Surrogate-model predictions

InGaZnO4 in P2/m, complex of Zn on the Ga sublattice and K on the Ga sublattice at nearest-neighbour separation, an ordered alloy by ML-HSE06 (remark: shallow levels aren't counted) → energy of the 0/-1 transition above the valence band top 0.97 eV
diamond cubic Si in Fd-3m, O in place of one Si atom beside substitutional B on the Si sublattice by surrogate HSE06 (remark: shallow levels aren't counted) → thermodynamic +1/0 level above the valence band 0.62 eV
monoclinic HfO2, first-neighbour pair formed by an interstitial F atom and the As-on-O substitution by ML-estimated HSE06 (remark: shallow levels aren't counted) → ε(0/-2) referenced to the valence band edge 3.09 eV
θ-Al2O3 in C2/m, complex of a Cu atom occupying an Al site and Zn on the Al site by estimated HSE06 (remark: shallow levels aren't counted) → transition level above valence band (-1/-2) 2.09 eV
HfZrO4 in Pc, Al on Zr's site next to a vacancy of Hf, an ordered alloy by surrogate HSE06 (remark: shallow levels aren't counted) → transition level above valence band (-1/-3) 1.89 eV
Si2N2O in Cmc21, Te_O substitution beside Se substituting for O by ML-predicted HSE06 (remark: shallow levels aren't counted) → thermodynamic +2/+1 level above the valence band 0.93 eV
wurtzite AlN in P63mc, complex of the C-on-N substitution and one As atom in place of a host N atom at nearest-neighbour separation by ML-predicted HSE06 (remark: shallow levels aren't counted) → energy of the +4/+3 transition above the valence band top 0.09 eV
monoclinic ZrO2 in P21/c, Mg_Zr-Li_i complex by ML-predicted HSE06 (remark: shallow levels aren't counted) → transition level above valence band (+1/-1) 1.08 eV
β-Si3N4, Cd on Si's site next to Sc on Si's site by ML-estimated HSE06 (remark: shallow levels aren't counted) → transition level above valence band (+1/0) 0.02 eV
hafnon, HfSiO4, complex of F on the O site and a Na_i interstitial by ML-HSE06 (remark: shallow levels aren't counted) → transition level for +2/0 relative to the VBM 4.79 eV
α-quartz SiO2, first-neighbour pair formed by one Na atom in place of a host Si atom and Sc at a site normally held by Si by ML-predicted HSE06 (remark: shallow levels aren't counted) → -3/-4 charge-state transition energy above the VBM 5.01 eV
bixbyite In2O3, vacancy of O next to interstitial F by ML-estimated HSE06 (remark: shallow levels aren't counted) → +2/+1 thermodynamic level (from VBM) 0.15 eV
C in Fd-3m, boron on the carbon site paired with substitutional silicon on the carbon sublattice by ML-estimated HSE06 (remark: shallow levels aren't counted) → location of ε(0/-1) above the valence band edge 1.66 eV
tetragonal rutile SnO2, Cu on the Sn site next to Ga in place of one Sn atom by ML-estimated HSE06 (remark: shallow levels aren't counted) → +1/0 ionization level above the VBM 0.27 eV
zinc-blende ZnSe in F-43m, V_Se-Mn_i pair by ML-predicted HSE06 (remark: shallow levels aren't counted) → E(+1/0) − E_VBM 1.73 eV
wurtzite GaN in P63mc, Ga at a N site paired with an extra, interstitial F atom by ML-predicted HSE06 (remark: shallow levels aren't counted) → thermodynamic charge transition level (+1/0) from the valence band 1.82 eV
rhombohedral LaAlO3, As_Al-Be_La complex by ML-HSE06 (remark: shallow levels aren't counted) → ε(+2/+1) referenced to the valence band edge 0.41 eV
4H-SiC in P63mc, interstitial Be and Sb at a site normally held by C side by side by ML-estimated HSE06 (remark: shallow levels aren't counted) → thermodynamic charge transition level (+3/+1) from the valence band 1.44 eV
2H-MoS2 in P63/mmc, substitutional Be on the Mo sublattice next to P in place of one S atom by ML-HSE06 (remark: shallow levels aren't counted) → thermodynamic charge transition level (-1/-2) from the valence band 1.04 eV
h-BN in P63/mmc, Mo on B's site next to interstitial H by estimated HSE06 (remark: shallow levels aren't counted) → transition level above valence band (0/-1) 4.82 eV
wurtzite ZnO, N_O substitution next to a Mn atom at an interstitial site by ML-estimated HSE06 (remark: shallow levels aren't counted) → +1/0 level relative to the VBM 2.31 eV
rock-salt MgO, Ga atom occupying a Mg site next to a Ni atom occupying a Mg site by surrogate HSE06 (remark: shallow levels aren't counted) → transition level for -2/-3 relative to the VBM 6.51 eV
hexagonal La2O3 in P-3m1, Cl atom occupying an O site paired with a H interstitial by ML-HSE06 (remark: shallow levels aren't counted) → position of the +2/0 level above the VBM 3.25 eV
germanium, complex of one Li atom in an interstitial position and Bi substituting for Ge at nearest-neighbour separation by surrogate HSE06 (remark: shallow levels aren't counted) → ε(+2/0) − E_V 0.58 eV
β-Ga2O3, complex of Y replacing a Ga atom and interstitial N by ML-predicted HSE06 (remark: shallow levels aren't counted) → energy of the 0/-1 transition above the valence band top 2.66 eV
tetragonal SrTiO3, complex of oxygen-site selenium and the vanadium interstitial by ML-estimated HSE06 (remark: shallow levels aren't counted) → E(2+/+) - E_VBM 2.59 eV
cubic Y2O3, single Ti atom replacing Y adjacent to Ga substituting for Y by surrogate HSE06 (remark: shallow levels aren't counted) → transition level for 0/-1 relative to the VBM 4.85 eV
alpha-quartz GeO2 in P3121, As on the O sublattice directly beside a single Na atom replacing Ge by ML-estimated HSE06 (remark: shallow levels aren't counted) → ε(-2/-3) above the valence band maximum 5.11 eV